In2GeS4 in C2/m by ML-r2SCAN+rVV10 => energy spacing of the two uppermost valence bands 1.15 eV
potassium silver thorium selenide K₂Ag₂ThSe₄ in C2/m by ML-r2SCAN+rVV10 shifted to the HSE06 gap => ideal solar conversion efficiency of a 0.5 micron thick PV cell without phonon-assisted absorption 12 %
manganese thorium telluride MnThTe₃ in Cmcm, at 300 K by ML-r2SCAN+rVV10 => lattice thermal conductivity 1.1 W/mK
cesium radium fluoride Cs₆RaF₈ in P1 by ML-HSE06 hybrid DFT => estimated minimum direct band gap with spin-orbit coupling 7.0 eV
CrGeOP in P4/mmm by ML-r2SCAN meta-GGA => √⟨v_F²⟩ 9 ×10⁵ m/s
sodium mercury cadmium bromide Na₂HgCdBr₆ in C2/m by ML-r2SCAN+rVV10 shifted to the HSE06 gap => ideal solar conversion efficiency of a 0.5 micron thick PV cell without phonon-assisted absorption 3 %
yttrium niobium platinum silicide Y₂NbPt₃Si₄ in P4̄m2 by ML-r2SCAN meta-GGA => reflectance trough wavelength 571 nm
Mg2UGa2O8 in P21/c by ML-r2SCAN meta-GGA => D_calc 5.7 g/cm³